Estimates for ideal, clean interfaces

ML-predicted r²SCAN+rVV10 predicts that Pd(001) on Sc-ended ScB2(11−21) (aluminium diboride structure) (remark: this method has passed no lab check, and failed one on pairs that react) has a reversible work per unit area to separate the interface into two free surfaces of 3.9 J m⁻².
ML-predicted r²SCAN+rVV10 predicts that orthorhombic Pb₂OClF (111) deposited on cubic LiBr (110) has a work per unit area to separate the interface into two free surfaces of 0.5 J m⁻².
ML-predicted r²SCAN+rVV10 predicts that hexagonal Sr (101̄0) deposited on cubic LaS (100) has a work per unit area to separate the interface into two free surfaces of 0.7 J m⁻².
ML-predicted r²SCAN+rVV10 gives F-43m GaSb(100) on Pm-3m CsPbBr3(100) a work per unit area to separate the interface into two free surfaces of 0.6 J m⁻².
ML-predicted r²SCAN+rVV10 gives P42/mnm TaO2(100) on P-3m1 MgBe2N2(0001) (remark: this method failed a lab check: work of separation) a work per unit area to separate the interface into two free surfaces of 0.9 J m⁻².
ML-predicted r²SCAN+rVV10 predicts that fcc Pb (100) deposited on monoclinic Al₂O₃ (100) (remark: this method failed a lab check: work of separation) has a work per unit area to separate the interface into two free surfaces of 0.4 J m⁻².
ML-predicted r²SCAN+rVV10 predicts that rhombohedral RbTmO₂ (101̄4) deposited on rhombohedral Ba₃Nb₂O₈ (011̄2) has a work per unit area to separate the interface into two free surfaces of 0.7 J m⁻².
ML-predicted r²SCAN+rVV10 gives a La (001)/wolframite-type ZnWO₄ (010) stack (remark: this method failed a lab check: a work of adhesion's change between two substrates) a reversible work per unit area to separate the interface into two free surfaces of 1.9 J m⁻².
ML-predicted r²SCAN+rVV10 gives C15 YRh₂ (110) deposited on cubic CoSi₂ (110) a work per unit area to separate the interface into two free surfaces of 4.2 J m⁻².
ML-predicted r²SCAN+rVV10 gives Fm-3m Pb(111) on Fm-3m Mg2Sn(110) (remark: this method failed a lab check: work of separation) a work per unit area to separate the interface into two free surfaces of 1 J m⁻².
ML-predicted r²SCAN+rVV10 predicts that hexagonal Tm (0001) deposited on orthorhombic Nb₂C (201) has a work per unit area to separate the interface into two free surfaces of 3.7 J m⁻².
ML-predicted r²SCAN+rVV10 predicts that tetragonal Tb₂O₂Te (102) deposited on tetragonal BaO₂ (001) has a work per unit area to separate the interface into two free surfaces of 0.9 J m⁻².